La6MgGe2S14 (space group P3, No. 143); ML-DFT-r2SCAN; universal anisotropy: 0.102
RuCuSb2 (space group P4/nmm, No. 129); ML-r2SCAN+rVV10; avg. Im ε_inter for λ from 800 to 2500 nm: 33.1
Ba3OTe2 (space group Pnma, No. 62); ML-r2SCAN+rVV10; estimated direct band gap: 2.12 eV
Ba2CaV2Si4O14 (space group P1, No. 1); ML-r2SCAN+U; magnetization: 0.045 T
Y2Au (space group Pnma, No. 62); ML-DFT-r2SCAN (remark: probably metallic, and in good metals electrons carry most of the heat); minimum phonon thermal conductivity: 0.453 W m-1 K-1
Sc2PdAu (space group P4/mmm, No. 123); ML-DFT-r2SCAN; absorptive part of the interband relative permittivity at 0.5 eV: 20.6
Ca3Hf2Zn6Ru12 (space group C2/m, No. 12); ML-DFT-r2SCAN; minimum unscreened plasma energy over polarizations: 1.71 eV
Sc3Pd2Ge4 (space group C2/m, No. 12); ML-DFT-r2SCAN; real relative permittivity (n² − k²) at 633 nm: 4.4